Task: estimate the ML-HSE06 result for amorphous Sb69Sr31 oxynitride with 40% N (remark: a learned potential made the glass).
Answer: predicted band gap Eg including band-tail states 2.75 eV

Q: What does ML-r2SCAN+D3 give for a-Te–S (93 at.% Te and 7 at.% S) (remark: a learned potential made the glass)?
A: The predicted band gap excluding tail states is 0.85 eV.

Task: estimate the ML-r2SCAN+D3 result for a-Ge–Si–As (15 at.% Ge, 8 at.% Si and 77 at.% As) (remark: a learned potential made the glass).
Answer: predicted band gap excluding tail states 1.41 eV

Task: estimate the ML-HSE06 result for a-Si-Ti-O-N (cation ratio Si:Ti = 51:49, N/(N+O) = 0.17) (remark: a learned potential made the glass).
Answer: predicted band gap Eg including band-tail states 3.25 eV

Task: estimate the ML-r²SCAN result for amorphous Mg90Zr10 oxynitride with 12% N (remark: a learned potential made the glass).
Answer: predicted band gap Eg including band-tail states 2.70 eV

Q: What does ML-r²SCAN give for a-Ge-Y-Mg-O-N (cation ratio Ge:Y:Mg = 74:23:3, N/(N+O) = 0.38) (remark: a learned potential made the glass)?
A: The predicted band gap Eg including band-tail states is 2.87 eV.

Task: estimate the ML-HSE06 result for a-Ge–Sb–Se–S (12 at.% Ge, 27 at.% Sb, 35 at.% Se and 26 at.% S) (remark: a learned potential made the glass).
Answer: predicted band gap excluding tail states 2.33 eV

Q: What does ML-r²SCAN give for a-Ta-Al-O-N (cation ratio Ta:Al = 82:18, N/(N+O) = 0.16) (remark: a learned potential made the glass)?
A: The predicted band gap Eg including band-tail states is 2.89 eV.

Task: estimate the ML-r²SCAN result for a-Si-Y-Ti-O-N (cation ratio Si:Y:Ti = 55:38:7, N/(N+O) = 0.14) (remark: a learned potential made the glass).
Answer: predicted band gap Eg including band-tail states 2.86 eV

Q: What does ML-HSE06 give for amorphous aluminum silicon magnesium oxide (Si/(Al+Si+Mg) = 0.12, Mg/(Al+Si+Mg) = 0.06) (remark: a learned potential made the glass)?
A: The predicted band gap Eg including band-tail states is 5.25 eV.

Q: What does ML-HSE06 give for amorphous Ta52Mg48 oxynitride with 35% N (remark: a learned potential made the glass)?
A: The predicted band gap Eg including band-tail states is 3.54 eV.

Q: What does ML-r2SCAN+D3 give for a-GaSe (atomic ratio Ga:Se = 25:75) (remark: a learned potential made the glass)?
A: The predicted band gap excluding tail states is 1.34 eV.